Surrogate-model predictions

Formula, Case, Functional, Result
4H-SiC, nearest-neighbour pair of K at an interstitial site and Al occupying one Si site, ML-estimated HSE06, E_B (neutral) 3.63 eV
baddeleyite-type HfO2, complex of Ba replacing a Hf atom and Sr on the Hf site, ML-predicted HSE06, pair binding energy (Ba_Hf(-2) + Sr_Hf(-2) → Ba_Hf–Sr_Hf(-4)) -0.38 eV